Approximate values from a learned model for real and hypothetical materials

ML-DFT (r2SCAN) run on PtNd5S8 in P-1 finished: plasma frequency = 1.19 eV
ML-r2SCAN+rVV10 run on Ti-La-Si-O glass (cation ratio Ti:La:Si = 70:19:11) (remark: a learned potential made the glass) finished: density = 4.33 g/cm³
ML-hybrid DFT (HSE06) run on Rb2CaPbO4 in I-4 finished: estimated band gap = 3.11 eV
ML-r2SCAN with hybrid band edges run on GaN covered by TaYO4 (remark: a learned potential made the glass; this method failed a lab check) finished: electron barrier = 1.57 eV
ML-DFT (r2SCAN) run on Sc2Pd3In in R-3m, (02-21) surface finished: surface energy = 1.30 J/m²
ML-r2SCAN+U run on CaNi2(P2O7)2 in P1 finished: estimated band gap = 0.26 eV
ML-DFT (r2SCAN) run on HfO2 in R32, (10-10) surface finished: ionization potential = 7.08 eV
ML-r2SCAN+U run on K5CaNi4F15 in P63/mmc finished: mean electron mass = 15.8 electron masses
ML-r2SCAN+U and HSE06 run on MgTiF6 in R-3 finished: static permittivity = 6.13
ML-hybrid DFT (HSE06) run on Cs2In2GaAs4 in P21/c, (11-1) surface, from the bulk band edges finished: ionization potential = 3.75 eV
ML-DFT (r2SCAN) run on TaTi5Ir4Pt2 in Cmmm finished: plasma frequency = 4.21 eV
ML-DFT (r2SCAN) run on Pb-Ba-Al-O glass (cation ratio Pb:Ba:Al = 69:25:6) (remark: a learned potential made the glass) finished: static dielectric constant = 16.0
ML-DFT (r2SCAN) run on LaMg4Cu in P-62m finished: resistivity at 300 K = 41.2 μΩ cm
ML-r2SCAN with HSE06's shift run on amorphous Si61B39 oxynitride with 43% N (remark: a learned potential made the glass; this method failed a lab check) finished: estimated Tauc gap = 5.18 eV
ML-r2SCAN+rVV10 with HSE06 band edges run on P-3m1 BaMg2Bi2(0001) on I41/a ZrGeO4(001) finished: valence offset (film less substrate) = 5.22 eV
ML-DD-RSH-CAM run on Ba3MgSb2O9 in P63/mmc, C on O's site (remark: further charges may be stable) finished: transition level above valence band (0/-1) = 4.26 eV
ML-DFT (r2SCAN) run on W3Cr in contact with ZrO2 (remark: a learned potential made the glass; this method failed a lab check) finished: effective work function = 4.04 eV
ML-DFT (r2SCAN) run on ScMg8Dy7P8S8 in P1, (111) surface finished: surface energy = 0.78 J/m²
ML-DFT (r2SCAN) run on Y7Sc26AsPd2 in C2/m finished: shear modulus = 30.5 GPa
ML-r2SCAN with HSE06 band edges run on Si(111) with a ZrIr2 overlayer, with interfacial La (remark: this method failed a lab check) finished: electron barrier = 0.50 eV
ML-r2SCAN+rVV10 with HSE06 band edges run on Li(110) in contact with SiC(11−20) (4H type) finished: electron barrier = 1.55 eV
ML-r2SCAN+rVV10 run on amorphous Si70Ca16Y14 oxide (remark: a learned potential made the glass) finished: density = 2.88 g/cm³
ML-r2SCAN with hybrid band edges run on 1L-MoSe2 covered by Sn0.8Sr0.2O1.8 (remark: a learned potential made the glass; this method failed a lab check) finished: electron barrier = -0.80 eV
an ML model of a learned potential run on amorphous Ga67Al19Mg14 oxide finished: density = 3.88 g/cm³